This document contains no calculations or measurements, only machine-learned estimates of what each named method would give. Some random noise has been added.

Within ML-estimated r2SCAN, the dopant segregation energy (positive if the dopant prefers the semiconductor interior to every interface site) for S at a site normally held by Si at the buried interface of ReSi (relaxed from COD 4124670)-covered SiGe(001) (remark: an idealized interface) comes to -2.12 eV.
Evaluating the relaxed adhesion energy (work per area to split the interface, minimized over which surface keeps the impurity) for Ag(001) on rock salt-type VC(001) with O at 0.20 monolayer coverage between them (remark: this method has passed no lab check, and failed one on pairs that react) with ML-estimated r2SCAN+rVV10 gives 1.1 J/m2.
ML-estimated r2SCAN puts the interfacial work of separation for the Rh(111)-on-lithium niobate-type LiNbO3(11-20) interface carrying a sheet density of 2.4e14 B atoms per cm² (remark: not checked against measurements) at 0.8 J/m².
For C at a site normally held by Ge and Fe at a site normally held by Ge side by side in SiGe, ordered as zinc blende (the real alloy is random), we find the ML-estimated HSE06 binding energy (cost of moving the two defects far apart, all species neutral) to be 0.19 eV.
Checked the ML-estimated r2SCAN solute segregation energy (energy with the dopant at its preferred interface site less that with it in the semiconductor) for Ga on the Si sublattice at the interface of HfGe on Si(111) (remark: an idealized interface) and got -1.1 eV.
